# Neural-network predictions for known or invented materials

- PdCo$_2$Si$_4$ in R3m: ML-PBEsol with spin–orbit coupling resistivity ρ at 300 K 15.5 μΩ cm
- Ba$_{13}$ZnAg$_7$P$_7$Au$_2$ in P6$_3$mc: ML-r²SCAN resistivity ρ at 300 K 147 μΩ cm
- AgNiCo$_3$Mg$_5$ in C2/m: ML-GGA-PBEsol resistivity ρ at 300 K 12.1 μΩ cm
- YScSn in P-62m: ML-PBEsol with spin–orbit coupling resistivity ρ at 300 K 81 μΩ cm
- Ag$_6$Ni in Cmcm: ML-r²SCAN resistivity ρ at 300 K 4.10 μΩ cm
- TbOsGe3 in Pm-3m: ML-r²SCAN resistivity ρ at 300 K 67 μΩ cm
- orthorhombic Mo$_2$C: ML-PBEsol with spin–orbit coupling resistivity ρ at 300 K 33.9 μΩ cm
- Co$_2$Y in P6/mmm: ML-r²SCAN resistivity ρ at 300 K 26.4 μΩ cm
- GaMnMoC in P6$_3$mc: ML-r²SCAN resistivity ρ at 300 K 43.5 μΩ cm
- AlY$_2$Se in Cmcm: ML-GGA-PBEsol resistivity ρ at 300 K 47 μΩ cm
- PtNiZr$_2$ in P2$_1$/m: ML-r²SCAN resistivity ρ at 300 K 31.1 μΩ cm
- ZrSc$_7$O$_4$ in P1: ML-r²SCAN resistivity ρ at 300 K 108 μΩ cm
- YZn$_2$O$_3$ in Immm: ML-GGA-PBEsol resistivity ρ at 300 K 31.0 μΩ cm
- Nb$_4$C$_3$ in R3m: ML-PBEsol with spin–orbit coupling resistivity ρ at 300 K 72 μΩ cm
- Ni$_4$ThCeGe$_4$ in I-43m: ML-r²SCAN resistivity ρ at 300 K 52 μΩ cm
- Ni$_5$Cu$_2$TiP$_6$ in P-3m1: ML-r²SCAN resistivity ρ at 300 K 29.7 μΩ cm
- Sc4ON3 in Pm-3m: ML-r²SCAN resistivity ρ at 300 K 12.4 μΩ cm
- Cr$_6$V$_4$Y$_9$Ge$_8$ in P4/mmm: ML-r²SCAN resistivity ρ at 300 K 110 μΩ cm
- ordered Cu$_3$Sn$_{0.5}$Ge$_{0.5}$ in P-6m2: ML-r²SCAN resistivity ρ at 300 K 7.8 μΩ cm
- CdTi$_3$Hf$_3$CaO$_2$ in I4/mmm: ML-r²SCAN resistivity ρ at 300 K 53 μΩ cm
- LaSr$_3$Si$_8$ in Fm-3m: ML-GGA-PBEsol resistivity ρ at 300 K 40.3 μΩ cm
- As$_2$InSe$_4$ in R-3m: ML-PBEsol with spin–orbit coupling resistivity ρ at 300 K 147 μΩ cm
- PtCoGeAs in P3m1: ML-r²SCAN resistivity ρ at 300 K 23.5 μΩ cm
- Pd$_5$HfSi in P4/mmm: ML-r²SCAN resistivity ρ at 300 K 16.1 μΩ cm